Surrogate-model predictions

[surrogate HSE06] β-Si3N4 (P63/m), Al_Si–Zn_Si: binding energy (positive if they attract) (Fermi level at mid-gap) = -1.31 eV
[ML-HSE06] monoclinic HfO2 (P21/c), La_Hf–Mn_i: binding energy (positive if they attract) (Fermi level at the host's own trapped hole's level) = 0.2 eV